formula, space group, case, functional, remark, result
"Ca3SnO(110) [Pm-3m] on Ge(100) [Fd-3m], fit 2", -, -, ML-r2SCAN+rVV10, this method failed a lab check, W_sep 1.51 J/m²
Pd(001) on SnO2(100) (rutile structure), -, -, ML-r2SCAN+rVV10 with HSE06 band edges, -, n-type SBH 0.02 eV
AlP(110) [F-43m]/MgI2(0001) [P-3m1] heterojunction, -, -, ML-r2SCAN+rVV10 with HSE06 band edges, -, valence band offset of the film with respect to the substrate 0.55 eV
Tl3YAs4O16, "Pma2, orthorhombic", -, ML-DFT-HSE06, -, estimated band gap 2.65 eV
RbYS2(10-11) [R-3m]/SiO2(001) [I-42d] heterojunction, -, -, ML-r2SCAN+rVV10 with HSE06 band edges, -, valence band offset of the film with respect to the substrate 3.69 eV
NaBiSe3, Pnma, -, ML-DFT-r2SCAN, -, ε_∞ (r2SCAN) 10.9
ordered Mg0.5Zn0.5S, "Pnma, orthorhombic", -, ML-r2SCAN+rVV10, without LO-TO splitting, highest Γ-point phonon frequency 403 cm-1
Cs4Ge3Br10, "I4/mmm, tetragonal", -, ML-r2SCAN+rVV10, without LO-TO splitting, highest Γ-point phonon frequency 159 cm-1
La2InO (lanthanum indium oxide), "R-3m, rhombohedral", "neutral oxygen monovacancy, O-rich conditions", ML-r2SCAN+rVV10, -, formation energy E_f 6.63 eV
Pb2MnPtTb2Sr2, "P-4m2, tetragonal", -, ML-DFT-r2SCAN, -, enthalpy of formation -0.64 eV atom⁻¹
Pm-3m ErMg(110) on P21/c HfS2(11-1), -, -, ML-r2SCAN+rVV10, this method failed a lab check, W_sep 1.78 J/m²
Mo31Se69 glass (at.%), -, -, ML-r2SCAN+rVV10, a learned potential made the glass, density (d) 5.33 g/cm^3
In0.75Ga0.25As0.625P0.375/InAlAs (In content 50%) interface (substrate: InP(001)), -, -, ML-HSE06 + spin-orbit coupling, this method failed a lab check, conduction band offset of the second layer with respect to the first layer 0.47 eV
MgSc2S4, Cmmm, at 300 K, ML-DFT-r2SCAN, -, isotopically pure κ_ph 7.9 W/m·K
Sc2O3 (scandium oxide), "P-3m1, trigonal", lanthanum on the scandium site, ML-DFT-HSE06, further charges may be stable, (0/−) defect level above the top of the valence band 5.29 eV
Zn2C (zinc carbide), "P-31m, trigonal", "zinc diffusion via vacancies, path: the easiest", ML-r2SCAN on a learned potential's paths, -, barrier height for migration 0.42 eV
Na2Zn2Ga7P9 (sodium zinc gallium phosphide), "P-1, triclinic", -, ML-r2SCAN+rVV10, -, estimated band gap 1.20 eV
Zr, "P63/mmc, hexagonal", isolated Al impurity, ML-DFT-r2SCAN, -, enthalpy of solution from the pure element -0.83 eV
AgNbO3/PbTiO3 interface (substrate: SrTiO3(001)), -, -, an ML model of a dielectric-dependent hybrid + spin-orbit coupling, this method failed a lab check, valence band offset of the first layer with respect to the second layer -0.23 eV
ordered Hg0.5Zn0.5Se, "C2/c, monoclinic", -, "ML-HSE06 with spin-orbit coupling where it matters, averaged at 300 K, over all directions", -, avg. m_h* at the HSE06 level 0.75 mₑ
Ag55In22Te23 glass (at.%), -, -, ML-DFT-r2SCAN, a learned potential made the glass, ε_s 22.9
TaSi2(0001) [P6422]/AlF3(0001) [R-3c], -, -, ML-r2SCAN+rVV10 with HSE06 band edges, this method failed a lab check, n-type SBH 3.19 eV
CsYCaTe3 (cesium yttrium calcium telluride), "Cmcm, orthorhombic", -, ML-r2SCAN+rVV10, -, r2SCAN-BTE orientationally averaged lattice thermal conductivity at room temperature in the isotopically pure limit 1.33 W/m·K
TmAlCo3Si6 (thulium aluminum cobalt silicide), "Fddd, orthorhombic", -, "ML-r2SCAN, quasi-harmonic to first order", -, r2SCAN-calculated average linear thermal expansivity at room temperature 8.6 ×10⁻⁶ K⁻¹
LiCaPSe3, "Cmcm, orthorhombic", -, ML-r2SCAN+rVV10, without LO-TO splitting, highest Γ-point phonon frequency 421 cm-1
amorphous Ca41Ga15Se26Te18, -, -, ML-r2SCAN with HSE06's shift, a learned potential made the glass; this method failed a lab check, estimated optical gap E_opt from Tauc extrapolation 2.08 eV
SrPtAs, P213, (110) surface, "ML-BEEF-vdW, on RPBE's structures", -, adsorption energy ΔE_ads of CO calculated with the BEEF-vdW functional -1.17 eV
Ba3Mg16Mn3Ga10Ge5, P1, -, ML-DFT-r2SCAN, -, modulus of rigidity (G) 33.6 GPa
Se, "P3121, trigonal", iodine at a substitutional site, ML-DFT-HSE06, further charges may be stable, (0/−) defect level above the top of the valence band 1.03 eV
"Al2O3–SiO2–Y2O3 glass (68.7 mol% Al2O3, 26.1 mol% SiO2, 5.2 mol% Y2O3)", -, -, ML-r2SCAN+rVV10, a learned potential made the glass, E-modulus 138 GPa
Ga2Mg3Si6O18, "P6/mcc, hexagonal", -, ML-DFT-r2SCAN, -, CBM effective mass 0.50 mₑ
melilite-type ZnSr2Ge2OS6, -, "neutral zinc monovacancy, Zn-rich conditions", ML-DFT-r2SCAN, -, formation energy E_f 4.20 eV